Machine-learning estimates, not calculations

Compound	Space group	Case	Theory	Result
zinc-blende GaAs	-	F on the As site paired with a As vacancy with charge +3	estimated r2SCAN	diffusion barrier 2.14 eV
monoclinic ZrO2	P21/c	B on Zr's site next to B on Zr's site	surrogate HSE06	E_B (neutral) 1.44 eV
CdTe	-	interstitial P atoms in charge state -1, zinc-blende	ML-estimated r2SCAN	hopping barrier for long-range diffusion 0.73 eV
anatase TiO2	-	Ba-on-Ti substitution directly beside Mg on the Ti sublattice	estimated HSE06	neutral binding energy 1.13 eV